Crystal  Symmetry  Case  Method  Remark  Formation energy with Fermi level in mid gap [eV]
Zn4V2O9  P21  interstitial V, in the growth that favours it most  ML-r²SCAN with HSE06 band edges  further charges may be stable  1.10
rhombohedral CsPb2BSe4  R3  Cs self-interstitial, Δμ at the growth limit of lowest defect ΔH_f  ML-r²SCAN+rVV10 with HSE06 band edges  further charges may be stable  1.78
orthorhombic CaSnS3  Pnma  N on the S site, Δμ at the growth limit of lowest defect ΔH_f  ML-r²SCAN+rVV10 with HSE06 band edges  further charges may be stable  3.14
rhombohedral Bi3AlSe6  R3m  Se vacancy, Δμ at the growth limit of lowest defect ΔH_f  ML-r²SCAN+rVV10 with HSE06 band edges  further charges may be stable  0.62
CaZn(CO3)2  R-3  N on O's site, in the growth that favours it most  ML-r²SCAN with HSE06 band edges  further charges may be stable  2.65
tetragonal CdAl2Te4  I-4  Li on the Cd site, Δμ at the growth limit of lowest defect ΔH_f  ML-r²SCAN+rVV10 with HSE06 band edges  further charges may be stable  -0.06
cubic Ga8SbAs7  F-43m  interstitial H atom, Δμ at the growth limit of lowest defect ΔH_f  ML-r²SCAN with HSE06 band edges  further charges may be stable  2.03
tetragonal Ca4GeP4  P42/nmc  N on the P site, Δμ at the growth limit of lowest defect ΔH_f  ML-r²SCAN with HSE06 band edges  further charges may be stable  1.61